Estimates, from a fitted model

# ML-estimated characteristic Debye temperature [K]; ML-estimated linear expansion coefficient [10⁻⁶/K]
SrInAgTe3: 166 16.6
Cr2Pd: 399 10.8
Pt2CuTl: 214 13.1
AgIn3V5: 342 11.1
Fe2C2O7: 558 10.1
Se0.4S0.6: 158 32.9
Al1.01Ir0.495Ni0.2475Co0.2475: 436 10.4
SrZnAsF (#129): 324 17.4
CeFeAsS: 294 14.4
W0.98S0.002Ni0.008Fe0.01: 366 5.0
Re0.57Mo0.43: 374 6.5
Ni0.97Pd0.03Sb (#194): 297 13.5
Li2Y5Al9: 421 14.6
BiIn2Sn: 122 20.8
Ni3GeC2: 449 11.1
LiCoSb (#216): 314 17.5
V14Ni6S25: 400 14.0
YSn4: 216 16.6
Li2Ni3C: 359 14.5
Li3LaP2 (#164): 452 17.2
BaCdGeSe4: 186 12.8
Mg3Bi1.97Te0.03: 172 22.1
Tl2W3C: 236 8.6
Sb2Nd3S2: 249 12.5
PrGa2Mo2N: 328 9.2
MgIrGe (#190): 285 11.9
Ba0.63Sr0.37Cu2Sb2: 237 18.3
GeIrLa: 207 8.4
TaS1.46O0.54 (P-3m1): 245 10.3
LuNb4Au: 251 8.1
LaNiB: 291 9.0
Ti2AlH: 549 10.6